Output of a DFT surrogate for known or invented materials:

With ML-DFT-r2SCAN, we obtain for ScMn2CuRh5W (P6322) a Poisson coefficient of 0.331.
Calculations on Co2InP (Cmcm) with ML-DFT-r2SCAN yield a Poisson coefficient of 0.270.
Calculations on Ca2Pt5Fe2 (P4/mmm) with ML-DFT-r2SCAN yield a Poisson coefficient of 0.334.
With ML-DFT-r2SCAN, we obtain for TiNb2Pt (P42/mmc) a Poisson coefficient of 0.287.
Calculations on YRhBi2 (P4/nmm) with ML-r2SCAN+rVV10 yield a Poisson coefficient of 0.311.
Calculations on YGaTiO5 (Pbam) with ML-DFT-r2SCAN yield a Poisson coefficient of 0.301.
Calculations on Tb2Pr3C3I4 (C2/m) with ML-r2SCAN+rVV10 yield a Poisson coefficient of 0.246.
With ML-DFT-r2SCAN, we obtain for CaBi2ZrO6 (Cm) a Poisson coefficient of 0.315.
Calculations on GeNS (C2/m) with ML-r2SCAN+rVV10 yield a Poisson coefficient of 0.224.
Calculations on MgRhNi4 (F-43m) with ML-DFT-r2SCAN yield a Poisson coefficient of 0.287.
Calculations on ScTi2In5Ag4Pt (P4/mmm) with ML-DFT-r2SCAN yield a Poisson coefficient of 0.334.
With ML-DFT-r2SCAN, we obtain for Hg2Nb2O7 (C2/m) a Poisson coefficient of 0.369.
With ML-DFT-r2SCAN, we obtain for LiMnS2 (C2/m) a Poisson coefficient of 0.228.
With ML-DFT-r2SCAN, we obtain for BaAuAlO4 (C2) a Poisson coefficient of 0.331.
Calculations on CaMgRu2Ga2 (P-3m1) with ML-DFT-r2SCAN yield a Poisson coefficient of 0.272.
Calculations on Mn4Al9Ni5W2Au (P42mc) with ML-DFT-r2SCAN yield a Poisson coefficient of 0.272.
Calculations on ZrIrSi2 (Cmcm) with ML-DFT-r2SCAN yield a Poisson coefficient of 0.373.
With ML-DFT-r2SCAN, we obtain for Ca2MoO4(SeO3) (Pc) a Poisson coefficient of 0.295.
With ML-DFT-r2SCAN, we obtain for Sr2AgAu6Ga (P4/mmm) a Poisson coefficient of 0.410.
With ML-DFT-r2SCAN, we obtain for Er2Si7Ge6Pd6 (Fm-3m) a Poisson coefficient of 0.336.
Calculations on Y8AsP3S4 (R-3m) with ML-DFT-r2SCAN yield a Poisson coefficient of 0.226.
Calculations on SrLaZnSbO6 (P21) with ML-DFT-r2SCAN yield a Poisson coefficient of 0.316.
With ML-DFT-r2SCAN, we obtain for La2BeSnO6 (P21/m) a Poisson coefficient of 0.289.
Calculations on Sr2AuZn4Sn3 (P-4m2) with ML-DFT-r2SCAN yield a Poisson coefficient of 0.337.